Approximate values: calculated results with some random noise added.

The approximate HSE06 value of the trap depth E_c − E_t (+/0) for As on B's site next to As on B's site in cubic BAs (F-43m) is about 0.6 eV.
Density functional theory with approximate HSE06 puts the trap depth E_c − E_t (0/-) for a pair made of an Al dopant on a Si site and an O vacancy (AlSi–VO) in ZrSiO₄ (I4₁/amd, #141) at 2.92 eV.
As for a pair made of an O dopant on a N site and an interstitial O atom (O_N–Oᵢ) in beta-Si₃N₄, the trap depth E_c − E_t (-/3-) with approximate HSE06 comes out at about 0.31 eV.
Question: For a pair made of a Si dopant on a Ga site and an In vacancy (SiGa–VIn) in CuAu-type In₀.₅Ga₀.₅As (compositionally ordered alloy) (remark: Si_Ga–v_In(-1) can rearrange into a lower defect; Si_Ga–v_In can rearrange into a lower defect), what is the trap depth E_c − E_t (0/-) in approximate HSE06? Answer: 0.47 eV.
In approximate HSE06, the trap depth E_c − E_t (3+/+) associated with a P vacancy (VP) in ZB InP is 1.4 eV.
Property: trap depth E_c − E_t (+/0); system: a pair made of a W dopant on an In site and a Zn vacancy (WIn–VZn) in InGaZnO₄ (P2/m, #10, compositionally ordered alloy); approximate HSE06 value: about -0.01 eV.
Density functional theory with approximate HSE06 puts the trap depth E_c − E_t (7+/5+) for a pair made of a S dopant on an O site and a Sc dopant on a Hf site (SO–ScHf) in baddeleyite-type HfO₂ (remark: the host may rearrange around S_O–Sc_Hf(+7); S_O–Sc_Hf(+7) may not be converged; S_O–Sc_Hf(+5) may not be converged; a level of S_O–Sc_Hf may be missing) at 5.47 eV.
Approximate HSE06 puts the trap depth E_c − E_t (2+/0) for an O interstitial (Oᵢ) in ordered Hf₀.₅Zr₀.₅O₂ (Pc, #7, compositionally ordered alloy) (remark: the host may rearrange around O_i(+2)) at 4.92 eV.
With exchange and correlation described by approximate HSE06, the trap depth E_c − E_t (2+/+) for a pair made of a Hf dopant on a Zr site and an O vacancy (HfZr–VO) in baddeleyite (ZrO₂) is 1.54 eV.
The table lists the approximate HSE06 trap depth E_c − E_t (+/0) for Hf on Ge's site next to a vacancy of Ge in α-quartz GeO2 (P3121) (remark: the host may rearrange around Hf_Ge–v_Ge(+1)) as about 5.16 eV.
The approximate HSE06 functional places the trap depth E_c − E_t (0/-) for a pair made of a Si dopant on an Al site and a Ti dopant on an Al site (SiAl–TiAl) in wurtzite AlN (P6₃mc, #186) at 0.29 eV.
Approximate HSE06 puts the trap depth E_c − E_t (2+/+) for a pair made of a Sc dopant on a Mg site and an O vacancy (ScMg–VO) in rock-salt MgO at about 3.4 eV.
Approximate HSE06 predicts the trap depth E_c − E_t (+/0) for a pair made of an Al dopant on a Si site and a F dopant on an O site (AlSi–FO) in zircon-type HfSiO₄ to be 7.00 eV.
